Machine-learning estimates, not calculations

Task: estimate the ML-HSE06 result for Pt on the C site next to a F atom at an interstitial site in 4H-SiC (P63mc) (remark: shallow levels aren't counted).
Answer: E(0/-1) − E_VBM 1.98 eV

Task: estimate the ML-predicted r2SCAN result for Li substituting Ni and migrating via a Ni vacancy in orthorhombic NiSi.
Answer: rate-limiting migration barrier 2.27 eV

Q: What does ML-predicted HSE06 give for a vacancy of O next to interstitial Fe in theta-Al2O3?
A: The binding energy (positive if they attract) (Fermi level at the valence band's top) is -2.27 eV.

Task: estimate the ML-predicted HSE06 result for Ca at a site normally held by Hf in the first coordination shell of Be substituting for Hf in monoclinic HfO2.
Answer: energy released by the reaction Be_Hf(-2) + Ca_Hf(-2) → Be_Hf–Ca_Hf(-4) -0.43 eV

Q: What does estimated HSE06 give for Li replacing an Al atom paired with Ti at an Al site in zinc-blende AlAs?
A: The binding energy, neutral complex from neutral partners is 1.17 eV.

Task: estimate the surrogate HSE06 result for the nearest-neighbour pair of Au on the Si sublattice and an extra Cl atom between lattice sites in c-Si.
Answer: binding energy at E_F = the valence band's top 0.67 eV

Q: What does surrogate HSE06 give for C occupying one La site immediately neighbouring substitutional Sc on the La site in hexagonal La2O3 (remark: shallow levels aren't counted)?
A: The +2/+1 charge-state transition energy above the VBM is 0.71 eV.

Q: What does ML-HSE06 give for the -2 state of Mg_Ge + V_Ge complex in germanium?
A: The hopping barrier for long-range diffusion is 1.25 eV.

Q: What does surrogate HSE06 give for the Hf_La-K_i pair in rhombohedral LaAlO3?
A: The stabilization energy of the pair in Hf_La(0) + K_i(+1) → Hf_La–K_i(+1) is 0.32 eV.

Q: What does ML-estimated HSE06 give for substitutional C on the Al site adjacent to an extra K atom between lattice sites in wurtzite AlN?
A: The neutral-state association energy is 3.45 eV.

Q: What does ML-HSE06 give for Li on Si's site next to a vacancy of Si in zircon, ZrSiO4 (remark: shallow levels aren't counted)?
A: The -4/-7 level relative to the VBM is 3.73 eV.

Task: estimate the estimated HSE06 result for substitutional lithium on the gallium sublattice paired with a N_Ga substitution in wurtzite GaN (P63mc).
Answer: binding energy for Li_Ga(0) + N_Ga(+2) → Li_Ga–N_Ga(+2) 1.62 eV